Learned estimates of DFT results for real and hypothetical materials (not calculations)

Crystal	Theory	Remark	Formation energy [eV/atom]
amorphous Ti76Hf15Si9 oxide	ML-r²SCAN+rVV10	a learned potential made the glass	-3.3